crystal	space group	functional	predicted bandgap [eV]
La31Sc4Ga3Ir	P4/mmm	ML-r2SCAN meta-GGA	0.00
triclinic cobalt gallium chloride (CoGaCl6)	P-1, no. 2	ML-r2SCAN+U	1.36